formula & theory & result \\
\hline
cubic VFeSb (110)/tetragonal barium hydride bromide (001) heterojunction & ML-r2SCAN+rVV10 with HSE06 band edges & valence-band offset (VFeSb minus BaHBr) 2.14 eV \\
cubic magnesium oxide (100)/orthorhombic scandium(III) selenide (001) heterojunction & ML-r2SCAN+rVV10 with HSE06 band edges & valence-band offset (MgO minus Sc2Se3) -2.21 eV \\